Estimated by a model fitted to DFT

Within ML-predicted HSE06, Ti on Hf's site next to interstitial Co in monoclinic HfO2 (space group P21/c) (remark: shallow levels aren't counted) is found to have a (1+/0) donor level above the valence band of 3.42 eV.

Within ML-predicted HSE06, the Ta–Ta complex (Ta(Al)–Ta(Al)) in θ-aluminum(III) oxide (remark: shallow levels aren't counted) is found to have a (2+/1+) double donor level above the valence band of 4.1 eV.